Values estimated by a neural network for materials that may not exist (not first-principles results):

With ML-r2SCAN+rVV10, we obtain for NbGa6SiTe8 (space group P-4m2, tetragonal) an electronic DOS at the Fermi energy of 0.177 per eV per atom.
Calculations on Fe8La13SbAs2 (space group Imm2, orthorhombic) with ML-r2SCAN meta-GGA yield an electronic DOS at the Fermi energy of 0.670 per eV per atom.
Calculations on TiIr5Al4 (space group P4/mmm) with ML-r2SCAN meta-GGA yield an electronic DOS at the Fermi energy of 0.215 per eV per atom.
With ML-r2SCAN meta-GGA, we obtain for Co3Hf2Ba (space group P4/mmm, tetragonal) an electronic DOS at the Fermi energy of 0.433 per eV per atom.
Calculations on Pd3La4As (space group Pmm2, orthorhombic) with ML-r2SCAN meta-GGA yield an electronic DOS at the Fermi energy of 0.662 per eV per atom.
With ML-r2SCAN meta-GGA, we obtain for Zr9SnRu4Pb2Au8 (space group R-3m) an electronic DOS at the Fermi energy of 0.375 per eV per atom.
With ML-r2SCAN meta-GGA, we obtain for Pt3CoLa2Ge4 (space group C2/m, monoclinic) an electronic DOS at the Fermi energy of 0.453 per eV per atom.
Calculations on InCoSc2 (space group P4/mmm, tetragonal) with ML-r2SCAN meta-GGA yield an electronic DOS at the Fermi energy of 0.395 per eV per atom.
With ML-r2SCAN meta-GGA, we obtain for HfPr (space group Cmcm, orthorhombic) an electronic DOS at the Fermi energy of 1.08 per eV per atom.
With ML-r2SCAN meta-GGA, we obtain for MnCrAs (space group P4/nmm, tetragonal) an electronic DOS at the Fermi energy of 0.202 per eV per atom.
With ML-r2SCAN meta-GGA, we obtain for HfNi11Sr (space group C2/m, monoclinic) an electronic DOS at the Fermi energy of 0.95 per eV per atom.
With ML-r2SCAN meta-GGA, we obtain for Pt3Y2Si (space group R-3m, rhombohedral) an electronic DOS at the Fermi energy of 0.406 per eV per atom.